Estimates for ideal, clean interfaces

crystal	functional	remark	result
tetragonal Hf₃Te₂ (001) deposited on NaCl-type TbAs (100)	ML-r2SCAN+rVV10	-	interface separation energy 0.45 J m-2
K (110) on top of CaO (001) (rock salt structure)	ML-r2SCAN+rVV10	this method failed a lab check: a work of adhesion's change between two substrates	work of interfacial separation per unit area 0.26 J m-2
rhombohedral NiS (022̄1) deposited on orthorhombic ScGe₂ (010)	ML-r2SCAN+rVV10	-	interface separation energy 2.33 J m-2
Im-3m Fe(110) on Pnma P2O5(100)	ML-r2SCAN+rVV10	this method failed a lab check: work of separation	interface separation energy 0.52 J m-2
orthorhombic IrSi (101) deposited on tetragonal CuGaS₂ (110)	ML-r2SCAN+rVV10	this method failed a lab check: work of separation	interface separation energy 1.23 J m-2
cementite-type Cr₃C (001) deposited on orthorhombic ZrPtGe (001)	ML-r2SCAN+rVV10	-	interface separation energy 4.56 J m-2
face-centered cubic Au (111) deposited on tetragonal ZrH₂ (101)	ML-r2SCAN+rVV10	-	interface separation energy 2.28 J m-2
cubic LaZn (100) deposited on orthorhombic MgGeN₂ (010)	ML-r2SCAN+rVV10	this method failed a lab check: work of separation	interface separation energy 2.82 J m-2
Hf(0001) on ReO3(110) (rhenium trioxide structure)	ML-r2SCAN+rVV10	this method has passed no lab check, and failed one on pairs that react	work of interfacial separation per unit area 4.28 J m-2
hexagonal GaN (112̄0) deposited on cubic PbTiO₃ (110)	ML-r2SCAN+rVV10	-	interface separation energy 1.59 J m-2
hexagonal TlInS₂ (0001) deposited on orthorhombic RuP₂ (010)	ML-r2SCAN+rVV10	-	interface separation energy 0.62 J m-2
wolframite-type InNbO₄ (010) deposited on rhombohedral Sr₃P₂O₈ (0001)	ML-r2SCAN+rVV10	-	interface separation energy 1.06 J m-2
Pm-3m CoGa(110) on I4/mmm La2BiO2(103)	ML-r2SCAN+rVV10	-	interface separation energy 1.34 J m-2
trigonal PtSe₂ (0001) deposited on face-centered cubic Au (110)	ML-r2SCAN+rVV10	-	interface separation energy 1.05 J m-2
orthorhombic ScSi (111) deposited on rutile-type RuO₂ (110)	ML-r2SCAN+rVV10	-	interface separation energy 3.61 J m-2
cubic TiC (100) deposited on cubic TiRu (110)	ML-r2SCAN+rVV10	-	interface separation energy 3.63 J m-2
hexagonal Co (101̄0) deposited on tetragonal SnO₂ (110)	ML-r2SCAN+rVV10	this method failed a lab check: work of separation	interface separation energy 1.59 J m-2
tetragonal MoO₂ (101) deposited on CaCu5-type YCo₅ (0001)	ML-r2SCAN+rVV10	-	interface separation energy 2.54 J m-2
Cd(0001) on Y2Si2O7(111) (thortveitite structure)	ML-r2SCAN+rVV10	this method failed a lab check: a work of adhesion's change between two substrates	work of interfacial separation per unit area 0.55 J m-2
orthorhombic YF₃ (010) deposited on NaCl-type LiI (100)	ML-r2SCAN+rVV10	-	interface separation energy 0.38 J m-2
orthorhombic Pt₂Ge₃ (100) deposited on hexagonal LaSeF (101̄0)	ML-r2SCAN+rVV10	this method failed a lab check: work of separation	interface separation energy 0.73 J m-2
cubic ScAl₃ (100) deposited on hexagonal PtSb (101̄0)	ML-r2SCAN+rVV10	-	interface separation energy 1.62 J m-2
3C-Ag (110) deposited on hexagonal Zr (101̄1)	ML-r2SCAN+rVV10	-	interface separation energy 2.88 J m-2
Ce (111) on top of NbC (110) (rock salt structure)	ML-r2SCAN+rVV10	this method has passed no lab check, and failed one on pairs that react	work of interfacial separation per unit area 4.13 J m-2
tetragonal BaTiO₃ (110) deposited on tetragonal LaOF (001)	ML-r2SCAN+rVV10	-	interface separation energy 1.65 J m-2
Co(0001) on CoSi2(111) (fluorite structure)	ML-r2SCAN+rVV10	this method has passed no lab check, and failed one on pairs that react	work of interfacial separation per unit area 3.85 J m-2
Ir (001) on top of YTaO₄ (010) (M′-fergusonite structure)	ML-r2SCAN+rVV10	this method failed a lab check: a work of adhesion's change between two substrates	work of interfacial separation per unit area 1.15 J m-2
Os(0001) on MgCO3(10−14) (calcite structure)	ML-r2SCAN+rVV10	this method failed a lab check: a work of adhesion's change between two substrates	work of interfacial separation per unit area 0.65 J m-2
Pm-3m ThTe(111) on R-3 CrBr3(0001)	ML-r2SCAN+rVV10	this method failed a lab check: work of separation	interface separation energy 0.79 J m-2
tetragonal Mo₂N (101) deposited on cubic Na₂S (110)	ML-r2SCAN+rVV10	this method failed a lab check: work of separation	interface separation energy 1.51 J m-2
bcc Cs (111) deposited on trigonal Sb₂Te (0001)	ML-r2SCAN+rVV10	-	interface separation energy 0.67 J m-2
Cmcm Fe3Al2Si4(010) on P63/mmc Ho(10-11)	ML-r2SCAN+rVV10	-	interface separation energy 3.31 J m-2